Compound & Symmetry & System & Theory & Migration barrier [eV] \\
\hline
ordered Ga0.5Al0.5P & P-4m2 & diffusion of interstitial Al, ion charge: 3, path: the easiest & ML-HSE06 on a learned potential's paths & 1.29 \\
ordered TiGe1.5Si0.5 & Pmma & Ge vacancy (V(Ge)) diffusion, path: the easiest & ML-r2SCAN on a learned potential's paths & 0.34 \\
PtAsS & P213 & S vacancy (V(S)) diffusion, path: the easiest & ML-r2SCAN on a learned potential's paths & 2.15 \\
Sr3Ta2O8 & C2/c & diffusion of interstitial Sr, ion charge: 2, path: the easiest & ML-r2SCAN on a learned potential's paths & 0.63 \\
Sc5GeS4 & I4/m & S vacancy (V(S)) diffusion, path: the easiest & ML-r2SCAN on a learned potential's paths & 2.82 \\
GeC & P63mc & C migration by the vacancy mechanism, charge: -3, path: the easiest & ML-r2SCAN on a learned potential's paths & 3.04 \\
Sr4HfTi3O12 & I4mm & diffusion of interstitial Sr, ion charge: 2, path: the easiest & ML-HSE06 on a learned potential's paths & 0.62 \\
Y3SbO7 & C2221 & Y vacancy (V(Y)) diffusion, ion charge: 3, path: the easiest & ML-HSE06 on a learned potential's paths & 2.47 \\
Eu2SiTe4 & P21/m & Eu vacancy (V(Eu)) diffusion, ion charge: 2, path: the easiest & ML-r2SCAN on a learned potential's paths & 1.11 \\
Sc2SnO5 & P21/c & Sc migration by the vacancy mechanism, charge: 2, path: the easiest & ML-HSE06 on a learned potential's paths & 2.02 \\
Zn4Ta2O9 & P-3c1 & diffusion of interstitial Zn, ion charge: 2, path: the easiest & ML-HSE06 on a learned potential's paths & 1.17 \\
KY10Si6TePd & I4/mcm & Y vacancy (V(Y)) diffusion, path: the easiest & ML-r2SCAN on a learned potential's paths & 1.16 \\
SiO2 & P42/mnm & O vacancy (V(O)) diffusion, ion charge: -2, path: the easiest & ML-r2SCAN on a learned potential's paths & 2.20 \\
Y2SrO4 & P4/ncc & O vacancy (V(O)) diffusion, ion charge: -2, path: the easiest & ML-HSE06 on a learned potential's paths & 0.58 \\
MgGa2SnAs4 & I-42m & Mg migration by the vacancy mechanism, charge: 2, path: the easiest & ML-r2SCAN+rVV10 on a learned potential's paths & 1.76 \\
YVO4 & I41/amd & diffusion of interstitial Y, ion charge: 3, path: the easiest & ML-HSE06 on a learned potential's paths & 0.83 \\